Formula, Space group, Method, Result
NaCu3MnTeO6, C2, ML-r2SCAN+U, estimated energy band gap 0.97 eV
BeB₁₂H₁₀, C2/c, ML-r2SCAN meta-GGA, formation energy from the elements -0.13 eV per atom